Machine-learning estimates, not calculations

{"compound": "film of Cmcm NiB (010) on I4/mmm TiAl3 (112)", "method": "ML-r²SCAN+rVV10", "work per unit area to separate the interface into two free surfaces [J m-2]": 3.16}